Estimates, from a fitted model

# ML-estimated band gap [eV]; ML-estimated formation enthalpy per atom [eV atom⁻¹]; ML-estimated room-temperature thermal conductivity [W/(m K)]; ML-estimated bulk modulus [GPa]; ML-estimated volume per atom [Å³]
Ag₂GdCs₃S₄ 2.8 -1.3 0.491 25.3 31.3
Lu₂Nb₂SnBa₄O₁₃ 3.3 -3.2 1.72 143 14.73
Ca9Pd3N10 0.73 -0.79 4.54 88 15.57
Sn₀.₈Ca₀.₂S 1.2 -0.8 0.85 43.4 24.3
Al6SbP5 [F-43m] 1.9 -0.69 17.6 84 21.7
Pd₃N₄ 0.8 0.34 18.9 115 12.00
HfCaSi₂O₇ 7.1 -3.4 3.97 152 12.29
Ru₀.₉₆Pt₀.₀₄S₁.₉ 1.3 -0.68 16.7 190 14.69
Cr2Na6ZnAs2S12 1.8 -0.9 0.95 35.1 21.6
ScLaBa₃S₆ 2.6 -2.4 0.83 53 26.9
Lu₀.₄Bi₁.₆O₃ 2.7 -1.7 1.23 71 16.01
Al₀.₄₅Cd₀.₅₉Sb₀.₄₁Te₀.₅₅ 1.7 -0.40 2.21 46.4 30.7
LiKSe₅ 1.7 -0.60 0.85 17.4 26.9
CsAl3O5 6.8 -3.2 3.44 81 14.32
TaCsSe₂O₇ 4.5 -1.8 1.47 29.6 16.96
Ag0.1Cu1.82Zn0.98Ge0.18Si0.85Se4 2.0 -0.49 1.40 72 21.4
NaFeW₁.₈Te₀.₂O₈ 2.3 -2.0 2.55 89 12.78
Cs₃.₈K₀.₂HgSe₄HO₀.₅ 1.8 -1.0 0.332 15.3 34.7
Ce₀.₉₄Tb₀.₀₆BiS₂N 0.9 -1.2 1.27 71 21.2
BaBiTe₂.₉S₀.₁ 0.36 -0.9 0.53 31.6 36.0
Cu2MnInS4 1.7 -0.66 3.11 72 20.3
PbTe₀.₅Se₀.₁₀₅S₀.₂₄₅Ba₀.₁₅ 0.53 -0.60 0.475 37.9 31.9
CdHg₃S₂I₄ 2.3 -0.43 0.274 19.7 33.1
TaLaO₂Br 1.0 -2.7 2.47 71 18.20
MoRbKO₄ 4.7 -2.2 1.50 26.5 19.24
PdRbI₂Br 1.4 -0.9 0.57 14.2 35.6
AgAl₅Te₈ 1.9 -0.56 1.64 33.8 30.6
Ca₃.₄Tm₀.₆As₃ 1.2 -1.3 1.55 51 25.5
EuGeCdO₄ 2.8 -2.3 3.07 95 14.74
SrIr₀.₄₈Rh₀.₅₂O₃ 0.51 -1.9 2.34 170 12.28
Lu₀.₃Gd₀.₇WO₄Cl 4.0 -2.7 2.16 70 17.30
Mo₀.₈₁Ru₀.₁₉S₂ 1.3 -0.8 26.4 66 17.44